Machine-learning estimates, not calculations

compound	method	remark	result
film of CdS(0001)B (P6₃mc) on GaAs(111)A (F-43m)	estimated r2SCAN+rVV10	-	interface separation energy 1.69 J/m²
film of WN(10-10) (P-6m2) on PtSn(10-10) (P6₃/mmc)	estimated r2SCAN+rVV10	-	interface separation energy 1.13 J/m²
film of MoB₂(10-11) (R-3m) on YB₄(100) (P4/mbm)	estimated r2SCAN+rVV10	-	interface separation energy 3.68 J/m²
film of PtTe(0001) (R-3m) on Y₃Ge₄(001) (Cmcm)	estimated r2SCAN+rVV10	-	interface separation energy 1.2 J/m²
film of ZnRh₂O₄(111) (Fd-3m) on MgRh₂O₄(111) (Fd-3m)	estimated r2SCAN+rVV10	-	interface separation energy 2.94 J/m²
film of Be(10-10) (P6₃/mmc) on BaMg₂Sb₂(10-11) (P-3m1)	estimated r2SCAN+rVV10	this method failed a lab check: work of separation	interface separation energy 0.95 J/m²
film of SiS₂(010) (Ibam) on As₂Te₃(001) (C2/m)	estimated r2SCAN+rVV10	-	interface separation energy 0.22 J/m²
film of FeCo(110) (Pm-3m) on ZnWO₄(010) (P2/c)	estimated r2SCAN+rVV10	this method failed a lab check: work of separation	interface separation energy 1.28 J/m²
film of Rh(110) (Fm-3m) on Fe₃Al₂Si₄(021) (Cmcm)	estimated r2SCAN+rVV10	-	interface separation energy 4.95 J/m²
Fm-3m KF(100) on P-3m1 BaMg2As2(0001)	estimated r2SCAN+rVV10	-	interface separation energy 0.66 J/m²
Fd-3m YPt2(110) on Pm-3m CuAu3(110)	estimated r2SCAN+rVV10	-	interface separation energy 3.31 J/m²
film of ScPt₃(111) (Pm-3m) on SrF₂(110) (Fm-3m)	estimated r2SCAN+rVV10	this method failed a lab check: work of separation	interface separation energy 0.9 J/m²
film of NbSe₂(0001) (P6₃/mmc) on Ti₂Se(110) (Pnnm)	estimated r2SCAN+rVV10	-	interface separation energy 2.54 J/m²
Fd-3m LaPt2(111) on I41/amd ScVO4(101)	estimated r2SCAN+rVV10	this method failed a lab check: work of separation	interface separation energy 1.9 J/m²
film of Cs(100) (Im-3m) on TbZn(100) (Pm-3m)	estimated r2SCAN+rVV10	-	interface separation energy 0.7 J/m²
I-4 Ni3P(100) on I4/mmm MoSi2(001)	estimated r2SCAN+rVV10	-	interface separation energy 3.59 J/m²
film of ZrSiSe(001) (P4/nmm) on InSe(0001) (P6₃/mmc)	estimated r2SCAN+rVV10	this method failed a lab check: work of separation	interface separation energy 0.25 J/m²
film of YPd₃(100) (Pm-3m) on ZnS(110) (F-43m)	estimated r2SCAN+rVV10	this method failed a lab check: work of separation	interface separation energy 1.51 J/m²
P-6m2 NbN(10-10) on Pm-3n V3Ge(110)	estimated r2SCAN+rVV10	-	interface separation energy 3.83 J/m²
film of CdAs₂(100) (I4₁22) on Ge₂As₂Te₅(0001) (P-3m1)	estimated r2SCAN+rVV10	-	interface separation energy 0.48 J/m²
film of PrCd(100) (Pm-3m) on CaO(100) (Fm-3m)	estimated r2SCAN+rVV10	this method failed a lab check: work of separation	interface separation energy 0.81 J/m²
film of GaN(100) (F-43m) on SnF₃(100) (Fm-3m)	estimated r2SCAN+rVV10	-	interface separation energy 2.51 J/m²
film of YZn(110) (Pm-3m) on BaGeF₆(01-12) (R-3m)	estimated r2SCAN+rVV10	this method failed a lab check: work of separation	interface separation energy 1.29 J/m²
film of MnAs(10-11) (P6₃/mmc) on La₂O₂S(0001) (P-3m1)	estimated r2SCAN+rVV10	this method failed a lab check: work of separation	interface separation energy 1.04 J/m²
film of NbRu(101) (P4/mmm) on Te(10-10) (P3₁21)	estimated r2SCAN+rVV10	this method failed a lab check: work of separation	interface separation energy 2.85 J/m²
film of SrMg₂As₂(0001) (P-3m1) on KTbS₂(10-11) (R-3m)	estimated r2SCAN+rVV10	-	interface separation energy 0.56 J/m²
film of Fe(110) (Im-3m) on Bi₂Al₄O₉(010) (Pbam)	estimated r2SCAN+rVV10	this method failed a lab check: work of separation	interface separation energy 0.54 J/m²
film of NiSi(001) (Pnma) on Ga(111) (Cmce)	estimated r2SCAN+rVV10	-	interface separation energy 2.11 J/m²
Ni(001) coating on KCl(001)	estimated r2SCAN+rVV10	this method failed a lab check: a work of adhesion's change between two substrates	work of interfacial separation per unit area 0.49 J/m²
Ir(111) coating on ReO₃(110)	estimated r2SCAN+rVV10	this method has passed no lab check, and failed one on pairs that react	work of interfacial separation per unit area 0.91 J/m²
film of Nb₄O₅(100) (P4₂/nmc) on Rb₂O(110) (Fm-3m)	estimated r2SCAN+rVV10	this method failed a lab check: work of separation	interface separation energy 2.9 J/m²
film of Cs₂O(10-14) (R-3m) on RbTmO₂(10-11) (R-3m)	estimated r2SCAN+rVV10	-	interface separation energy 0.47 J/m²